the crystalline Nb₃ScN₄–amorphous ZrO₂ interface was studied in ML-r²SCAN (remark: a learned potential made the glass), where its unrelaxed work of separation equals 2.1 J/m².